This document contains no calculations or measurements, only machine-learned estimates of what each named method would give. Some random noise has been added.

Evaluating the interfacial work of separation (both surfaces relaxed, impurity retained by the one that binds it more strongly) for Mo (110) deposited over 0.80 ML of S on tetragonal zirconia-type ZrO2 (101) (remark: not checked against measurements) with estimated r2SCAN gives 0.1 J/m².
The entry for interstitial Zr at the interface of Ta3Sn (relaxed from COD 4123983) on Si (111) (remark: an idealized interface) records the estimated r2SCAN solute segregation energy (energy with the dopant at its preferred interface site less that with it in the semiconductor) as -2.7 eV.
For the Zr5Ge3/SiGe (001) heterointerface hosting a single B atom replacing Si (remark: an idealized interface), the interfacial segregation energy (energy at the preferred interface site, taking the semiconductor interior as zero) expected from estimated r2SCAN is -0.94 eV.
In estimated r2SCAN, the relaxed film-substrate work of separation associated with the Mg (0001)/Mo2C (111) boundary decorated with F at a coverage of 0.67 ML (remark: not checked against measurements) is about 1.8 J/m².
For a system consisting of an extra Mo atom between lattice sites in the interfacial region of Ti (hcp)/Si (110) (remark: an idealized interface), the estimated r2SCAN segregation energy (dopant energy at the best interface site minus that inside the semiconductor) is -3.56 eV.
Within estimated HSE06, the binding energy (positive if they attract) (between neutral defects) for the Zn$_{\mathrm{i}}$-Ti$_{\mathrm{Ga}}$ complex in gallium(III) antimonide-I comes to 1.8 eV.
The estimated HSE06 prediction for the binding energy of the complex (positive if bound) for neutral pair from neutral constituents of Bi incorporated on the O sublattice paired with Cl incorporated on the O sublattice in α-SnO is about 0.59 eV.
The film-substrate work of separation (including relaxation, with the impurity remaining on the surface where it is more stable) for Ni (001) on LiF (110) with 5.2 atoms of O per square nanometre where the two meet (remark: this method failed a lab check: a work of adhesion's change between two substrates), according to estimated r2SCAN+rVV10, is about 0.6 J/m².
